A fitted model's guesses for materials that may not exist (not simulated directly):

Calculations on a film of δ-NbN(100) on CaS(100), coincidence cell 2 with ML-r2SCAN+rVV10 (remark: this method failed a lab check) yield a work of separation of 0.7 J m⁻².